Compound, Symmetry, Theory, Energy of formation [eV/atom]
AuPt4Pd6Ag6Y, "P-6m2, No. 187", ML-r²SCAN, -0.23